Crystal	Space group	Functional	Visible transmittance T_vis at a film thickness of 10 nm [%]
intermetallic ZrCo₈Al₂	No. 12	ML-r2SCAN meta-GGA	21.3
intermetallic Ba₂Pd₃Hf	No. 63	ML-r2SCAN meta-GGA	36.0
intermetallic BaPt₄In₆	No. 121	ML-r2SCAN meta-GGA	17.1
silver rhodium bromide (Ag₂RhBr₆)	No. 15	ML-r2SCAN meta-GGA	72.1
intermetallic ScPdIr₂Ga₄	No. 38	ML-r2SCAN meta-GGA	28.4
Ra3Y3MgTe8	R-3m	ML-r²SCAN+rVV10	77.2
ZnHf₄C₂As	No. 187	ML-r2SCAN meta-GGA	39.2
PtIn₂ZrMgCa	No. 160	ML-r2SCAN meta-GGA	25.6
calcium lanthanum arsenide (CaLaAs)	No. 63	ML-r2SCAN meta-GGA	47.5
intermetallic NiRu₂Pt	No. 99	ML-r2SCAN meta-GGA	9.5
Sn₃Ni₂Ga₆Y₆Ge	No. 189	ML-r2SCAN meta-GGA	19.6
intermetallic Ni₂AuCo₃	No. 164	ML-r2SCAN meta-GGA	22.0
CoGa₄La₂P₄F	No. 175	ML-r²SCAN+rVV10	29.0
Pt₃Pd₂CoAl₃Mn	No. 156	ML-r2SCAN meta-GGA	28.9
Rh₄IrFe₂MnMg₂	No. 115	ML-r2SCAN meta-GGA	16.5
SrP₂Mg	No. 71	ML-r2SCAN meta-GGA	69.1